Estimated by a model fitted to DFT

Formula	Symmetry	System	Functional	Remark	Result
m-HfO2	-	Ti_Hf-K_i pair	estimated HSE06	-	binding energy (positive if they attract) (Ti_Hf(0) + K_i(+1) → Ti_Hf–K_i(+1)) 0.41 eV
α-Al2O3	-	single Nb atom replacing Al immediately neighbouring the La-on-Al substitution	ML-HSE06	-	binding energy (positive if they attract) (between neutral defects) 0.35 eV
4H-SiC	P63mc	Au at a site normally held by Si and the Be interstitial on neighbouring sites	ML-HSE06	-	binding energy with the Fermi level at the conduction band's bottom 1.88 eV
wurtzite AlN	-	Co at an interstitial site with substitutional C on the N site as its nearest neighbour	ML-HSE06	-	binding energy (positive if they attract) (C_N(0) + Co_i(+1) → C_N–Co_i(+1)) 1.87 eV
HfSiO4	I41/amd	Fe on Si's site next to N on O's site	ML-HSE06	-	energy released by the reaction Fe_Si(0) + N_O(+1) → Fe_Si–N_O(+1) 1.91 eV
zinc-blende InP	-	Al interstitial with charge +3	ML-predicted HSE06	-	diffusion barrier 1.46 eV
monoclinic ZrO2	P21/c	nearest-neighbour configuration of substitutional N on the O site and an interstitial Be atom	estimated HSE06	-	stabilization energy of the pair in N_O(-1) + Be_i(0) → N_O–Be_i(-1) 0.29 eV
bixbyite Y2O3	-	nearest-neighbor pair of interstitial carbon and lanthanum at an yttrium site	ML-predicted HSE06	-	charge-conserving binding energy for La_Y(0) + C_i(+2) → La_Y–C_i(+2) 0.25 eV
bixbyite In2O3	Ia-3	nearest-neighbor pair of W in place of one In atom and Ca at an In site	surrogate HSE06	-	binding energy evaluated at the host's own trapped hole's level 0.61 eV
zinc-blende SiGe	F-43m	interstitial Cu next to interstitial vanadium (V, which isn't a vacancy), an ordered alloy	ML-DFT-HSE06	shallow levels aren't counted	charge-state transition level (0/+1) referenced to the VBM 0.65 eV
HfZrO4	Pc	Al on Zr's site next to Ti on Zr's site, an ordered alloy	estimated HSE06	shallow levels aren't counted	ε(-1/-2) referenced to the valence band edge 4.01 eV
cubic ZnSe	-	N occupying one Se site and a single Mn atom replacing Zn side by side	estimated HSE06	-	neutral binding energy 1.2 eV
quartz-type GeO2	-	complex of substitutional Te on the O site and a vacancy left by a missing O atom at nearest-neighbour separation	surrogate HSE06	-	pair binding energy (Te_O(+2) + v_O(+2) → Te_O–v_O(+4)) -0.41 eV
InGaZnO4	P2/m	Ba substituting for Ga immediately neighbouring substitutional Mg on the Zn site, an ordered alloy	ML-HSE06	shallow levels aren't counted	position of the 0/-1 level above the VBM 1.16 eV
cubic Sc2O3	-	complex of C at an O site and a Mo_Sc substitution	ML-estimated HSE06	-	binding energy (attraction positive) for C_O(-2) + Mo_Sc(-1) → C_O–Mo_Sc(-3) 0.46 eV
zinc-blende ZnTe	-	interstitial W atoms [+3]	ML-HSE06	-	diffusion barrier 1.52 eV
rutile SnO2	-	In replacing a Sn atom next to Li at a Sn site	ML-HSE06	shallow levels aren't counted	transition level above valence band (+1/0) 0.67 eV
beta-Ga2O3	-	complex of a Ti_Ga substitution and a Mn interstitial	ML-predicted HSE06	shallow levels aren't counted	transition level for +4/+3 relative to the VBM 1.09 eV
2H-MoS2	P63/mmc	one Te atom in place of a host S atom next to one H atom in an interstitial position	surrogate HSE06	-	binding energy at E_F = the valence band's top 0.09 eV
silicon	-	Hf_int in the +2 charge state	ML-predicted r2SCAN	-	hopping barrier for long-range diffusion 1.91 eV
zinc-blende CdTe	-	complex of silicon in place of one tellurium atom and a Li_i interstitial	ML-HSE06	-	Fermi-level-dependent binding energy at the conduction band's bottom 0.84 eV
ceria (CeO2)	Fm-3m	N on O's site next to Nb on Ce's site	surrogate HSE06	-	neutral complex dissociation energy 2.12 eV
α-SnO	P4/nmm	In_Sn-Li_i pair	ML-predicted HSE06	-	binding energy (positive if they attract) (In_Sn(-1) + Li_i(+1) → In_Sn–Li_i(0)) 0.3 eV
zinc-blende GaAs	F-43m	W substituting for Ga directly beside a single Cl interstitial	surrogate HSE06	-	complex binding energy with E_F at mid-gap 0.95 eV
ZnO (zinc oxide)	-	complex formed by chromium at an interstitial site and vanadium at an interstitial site	ML-estimated HSE06	shallow levels aren't counted	trap depth E$_c$ − E$_t$ (5+/3+) 1.98 eV
diamond-cubic Ge	Fd-3m	Te substituting for Ge and one Li atom in an interstitial position on neighbouring sites	estimated HSE06	-	binding energy at E_F = the valence band's top -0.56 eV
cubic diamond (C)	-	first-neighbour pair formed by the Se_C substitutional defect and the Fe interstitial	ML-HSE06	-	binding energy of the complex formed via Se_C(+1) + Fe_i(+1) → Se_C–Fe_i(+2) -0.24 eV
β-Si3N4	-	C(i) with charge -2	surrogate r2SCAN	-	hopping barrier for long-range diffusion 0.97 eV
wurtzite BeO	-	Cu_Be-Sc_Be pair	ML-estimated HSE06	-	pair binding energy (Cu_Be(-1) + Sc_Be(+1) → Cu_Be–Sc_Be(0)) 0.92 eV
zinc-blende ZnS	-	Ti_Zn-O_i pair	ML-predicted HSE06	-	binding energy (positive if they attract) (Ti_Zn(0) + O_i(-2) → Ti_Zn–O_i(-2)) 0.5 eV
anatase (TiO2)	-	nearest-neighbor pair of a vacant Ti site and C on the Ti site	surrogate HSE06	-	binding energy (positive if they attract) (C_Ti(0) + v_Ti(-4) → C_Ti–v_Ti(-4)) 0.87 eV
wurtzite GaN	P63mc	Y on the Ga sublattice and Be at an interstitial site on neighbouring sites	ML-predicted HSE06	-	complex binding energy, Y_Ga(0) + Be_i(+2) → Y_Ga–Be_i(+2) 0.37 eV